Estimates, from a fitted model

# ML-estimated band gap [electron-volts]; ML-estimated heat of formation [eV/atom]; ML-estimated thermal conductivity [W m⁻¹ K⁻¹]
RbEr2As0.5V0.5S7 1.81, -1.45, 0.85
Ca0.99La0.01SnO3 4.61, -2.62, 4.41
Sc1.98Fe0.02O3 4.91, -3.93, 12.7
MgGa2Te4 (I-4) 1.87, -0.60, 2.22
PbSO 1.93, -0.87, 1.38
Ag0.85Li0.15GaS2 2.66, -0.72, 0.97
CdCo(CN)4 4.84, 0.27, 3.24
SrEu2Ge2Se0.08S5.92O 2.27, -1.74, 1.10
KNb3(MoO6)2 1.87, -2.54, 2.67
LiCr5Se8 0.78, -0.78, 1.97
CaBe2Sb2 0.69, -0.43, 7.3
Si0.21Al0.79P 2.23, -0.69, 17.9
Ca0.4I2O6Sr0.6 4.27, -1.16, 1.18
Cu3Bi2(SeCl4)2 1.60, -0.76, 0.60
FeBiSbS0.6Se3.4 0.48, -0.34, 0.77
Bi3Ta0.04Sb0.96O7 2.85, -1.40, 1.15
Mg1.94Cd0.06GaAgSe4 2.42, -0.97, 1.15
BaY2B6O13 6.22, -3.13, 3.20
CdSeI 2.26, -0.53, 0.64
BeCd4Te5 1.91, -0.47, 1.76
Rb2MoBr6 1.44, -1.35, 0.71
La3As4 0.34, -1.41, 1.32
Na2Cu2Ge6O15 3.21, -1.82, 3.98
KMgVO4 (Cmcm) 3.51, -2.66, 2.68
Rb2Hg3Te4 (Ibam) 1.69, -0.57, 0.364
Lu2AgIr2PO10 1.43, -2.15, 2.30
K3Ga0.5In0.5P2 1.40, -0.55, 1.25
La2Mn(SO)2 2.06, -2.79, 2.33
LiFeTe2 0.34, -0.51, 3.09
Ga0.94Al0.06P 2.27, -0.53, 34.0
Sr2MgSO6 6.14, -2.77, 3.39
rhombohedral ErOF 7.11, -4.24, 5.7